Machine-learning estimates, not calculations

Calculations on a CuPd (110)/B-terminated aluminium diboride-type yttrium diboride (0001) stack with ML-estimated r2SCAN+rVV10 (remark: this method has passed no lab check, and failed one on pairs that react) yield a work of separation of 4.66 J/m^2. With ML-estimated r2SCAN+rVV10, we obtain for the lanthanum indate (100)/monoclinic hafnium oxide (10-1) interface a work of separation of 1.64 J/m^2. With ML-estimated r2SCAN+rVV10, we obtain for the lithium (110)/Ca4Bi2O (001) interface (remark: this method failed a lab check: work of separation) a work of separation of 0.66 J/m^2. Calculations on F-43m ZnSe(111)A on Pnma BaCl2(001) with ML-estimated r2SCAN+rVV10 yield a work of separation of 0.37 J/m^2. Calculations on the InGaSb2 (001) [zincblende (100)]/lead telluride (100) interface with ML-estimated r2SCAN+rVV10 yield a work of separation of 0.68 J/m^2. With ML-estimated r2SCAN+rVV10, we obtain for the TiIr3 (110)/tin monoxide (001) interface (remark: this method failed a lab check: work of separation) a work of separation of 2.12 J/m^2. With ML-estimated r2SCAN+rVV10, we obtain for the Ru2B3 (10-12)/Co2FeSi (100) interface a work of separation of 4.55 J/m^2. With ML-estimated r2SCAN+rVV10, we obtain for P63/mmc VP(10-10) on P42/mnm CrO2(100) a work of separation of 1.65 J/m^2.